an ML model of a dielectric-dependent hybrid+SOC gives the PbGe0.75Ti0.25O3–Sr0.5Pb0.5Sn0.5Ge0.5O3 heterointerface, (001) orientation, at the in-plane lattice constant of NdGaO3 (remark: this method failed a lab check) a conduction band offset (second layer relative to the first layer) of -0.5 eV.
ML-r²SCAN+rVV10 with HSE06 band edges gives the Sc2Si2O7 (110)/Pb (001) interface an n-type Schottky barrier of 1.8 eV.
ML-r2SCAN meta-GGA gives Hf7Zr25InPN30 (#187) a formation energy per atom of -1.8 eV per atom.
ML-r²SCAN+rVV10 gives amorphous Al70Te16Nb14 oxide (remark: a learned potential made the glass) a tensile modulus of 119 GPa.
ML-r²SCAN+rVV10 gives LiCa4SiBr3Cl4 (#1) a mh* of 2.3 m0.
ML-HSE06 hybrid DFT gives Li_Mg in MgTe2 (#61) (remark: further charges may be stable) a (0/1-) charge transition level above the VBM of 0.0 eV.
ML-HSE06 hybrid DFT gives chlormanganokalite (K4MnCl6) an estimated bandgap of 5.4 eV.
ML-r2SCAN meta-GGA predicts that ScVPt6 (#225) has a plasma frequency ωp of 3.9 eV.
ML-r²SCAN+rVV10 predicts that Ca2MnScSe5 (#36) has a formation energy per atom of -1.7 eV per atom.
ML-r²SCAN+rVV10 gives non-crystalline La43.2Ta2.3O22.3N32.1 (remark: a learned potential made the glass) a tensile modulus of 65 GPa.
ML-RPBE gives the Ti11W5(110) surface (#221) a H adsorption energy (RPBE) of -0.9 eV.
ML-r²SCAN+rVV10 gives antifluorite Na2O (111) with a tetragonal ZnSnP2 (100) overlayer (remark: this method failed a lab check) a work of separation (WoS) of 0.6 J/m2.
ML-r2SCAN meta-GGA predicts that V3O7F (#8) (T/K = 300) has a lattice thermal conductivity κl in the absence of isotopic disorder of 4 W/m-K.
ML-r2SCAN meta-GGA predicts that a Sc5Si3 contact to ZnS (001) has an interface energy E_int of -0.9 J/m2.
ML-HSE06 hybrid DFT predicts that Pb2GaTaO6 (R3) has an estimated bandgap of 4.0 eV.
ML-r2SCAN meta-GGA gives Sr6MnCu22 (#225) an estimated bandgap of 0.0 eV.
ML-r²SCAN+U gives the Y2MnMoO6(111) surface (#14) an IP of 4.6 eV.
ML-r²SCAN+rVV10 with HSE06 band edges gives the spinel ZnRh2O4 (100)/cubic Na2S (111) heterojunction a valence band offset (film relative to the substrate) of 0.4 eV.
ML-r²SCAN+rVV10 gives non-crystalline La30.6Ta10.7O30.5N28.2 (remark: a learned potential made the glass) an energy of formation ΔEf of -2.6 eV per atom.
ML-r²SCAN+rVV10 predicts that non-crystalline Si-Al-Mg-O (cation ratio Si:Al:Mg = 55:32:13) (remark: a learned potential made the glass) has a tensile modulus of 88 GPa.
ML-HSE06 with spin-orbit coupling where it matters, averaged at 300 K, over all directions gives Ca3AlP3 (#64) an average effective mass of holes with the HSE06 hybrid functional of 1.0 m0.
ML-r²SCAN with HSE06 band edges gives CuGa2 on BeTe(001) (remark: this method failed a lab check) an n-type Schottky barrier of 1.6 eV.
ML-r²SCAN+U and HSE06 predicts that LiSrF4 (#14) has an ε_inf of 2.4.
an ML model of a dielectric-dependent hybrid+SOC gives the NaSbO3–LaScO3 heterointerface, (001) orientation, at the in-plane lattice constant of SrZr0.25Sn0.75O3 (remark: this method failed a lab check) a valence band offset (first layer relative to the second layer) of -0.5 eV.